Machine-learning estimates, not calculations

- rhombohedral Ti₅Al₂C₃(0001)/orthorhombic YSi(001) junction: ML-predicted r2SCAN+rVV10 work of interfacial separation 2.7 J/m²
- cubic MgAu(110)/η′-Cu₆Sn₅(001) junction: ML-predicted r2SCAN+rVV10 work of interfacial separation 1.7 J/m²
- monoclinic Nb₂Se₃(10-1)/cubic Sc₄C₃(110) junction: ML-predicted r2SCAN+rVV10 (remark: this method failed a lab check: work of separation) work of interfacial separation 2 J/m²
- tetragonal InBi(001)/cubic LiBr(100) junction: ML-predicted r2SCAN+rVV10 (remark: this method failed a lab check: work of separation) work of interfacial separation 0.2 J/m²
- B2 PrMg(111)/tetragonal KAgO(101) junction: ML-predicted r2SCAN+rVV10 (remark: this method failed a lab check: work of separation) work of interfacial separation 1.3 J/m²
- perovskite LaRhO₃(100)/orthorhombic CaTiO₃(100) junction: ML-predicted r2SCAN+rVV10 work of interfacial separation 3.1 J/m²
- α-Pt₂Si(101)/tetragonal PbTiO₃(100) junction: ML-predicted r2SCAN+rVV10 (remark: this method failed a lab check: work of separation) work of interfacial separation 1.1 J/m²
- cubic MgPd(110)/orthorhombic PbCl₂(101) junction: ML-predicted r2SCAN+rVV10 (remark: this method failed a lab check: work of separation) work of interfacial separation 0.8 J/m²
- P6/mmm CoSn(20-21) on P4/mmm CoPt(001): ML-predicted r2SCAN+rVV10 work of interfacial separation 3.4 J/m²
- cubic Ge(100)/orthorhombic ScAlO₃(100) junction: ML-predicted r2SCAN+rVV10 work of interfacial separation 1.1 J/m²
- tetragonal Ba₂Nb₅O₉(001)/tetragonal Ca₄Sb₂O(001) junction: ML-predicted r2SCAN+rVV10 (remark: this method failed a lab check: work of separation) work of interfacial separation 0.9 J/m²
- Fm-3m PbTe(100) on Fm-3m NaCl(100): ML-predicted r2SCAN+rVV10 work of interfacial separation 0.2 J/m²
- tetragonal Zr₃Ge(100)/cubic Cu₃NbSe₄(100) junction: ML-predicted r2SCAN+rVV10 (remark: this method failed a lab check: work of separation) work of interfacial separation 2.1 J/m²
- Fm-3m LaMg3(111) on Pbcn W2C(010): ML-predicted r2SCAN+rVV10 work of interfacial separation 3.8 J/m²
- orthorhombic NiGe(101)/monoclinic TiO(201) junction: ML-predicted r2SCAN+rVV10 work of interfacial separation 2.4 J/m²
- cubic HoTe(100)/proustite Ag₃AsS₃(11-20) junction: ML-predicted r2SCAN+rVV10 (remark: this method failed a lab check: work of separation) work of interfacial separation 1.1 J/m²
- Fd-3m YIr2(100) on Cmcm ZrGe2(010): ML-predicted r2SCAN+rVV10 work of interfacial separation 4.1 J/m²
- Pca21 ZrO2(110) on Pna21 LiB3O5(100): ML-predicted r2SCAN+rVV10 work of interfacial separation 1.9 J/m²
- cubic V₃Ge(110)/cubic InSb(110) junction: ML-predicted r2SCAN+rVV10 (remark: this method failed a lab check: work of separation) work of interfacial separation 2.9 J/m²
- TaN(10-11) (P-62m)/D88 Ti₅Si₃(10-10) junction: ML-predicted r2SCAN+rVV10 work of interfacial separation 4 J/m²
- cubic TiW(100) [bcc (100)]/L12 CuAu₃(100) junction: ML-predicted r2SCAN+rVV10 work of interfacial separation 4 J/m²
- tetragonal Ti₅Se₄(100)/tetragonal AgYTe₂(001) junction: ML-predicted r2SCAN+rVV10 (remark: this method failed a lab check: work of separation) work of interfacial separation 0.6 J/m²
- orthorhombic Na₂PtO₂(001)/SnSe(010) (Cmcm) junction: ML-predicted r2SCAN+rVV10 work of interfacial separation 0.5 J/m²
- orthorhombic YSi(010)/orthorhombic TiGe₂(001) junction: ML-predicted r2SCAN+rVV10 work of interfacial separation 2.2 J/m²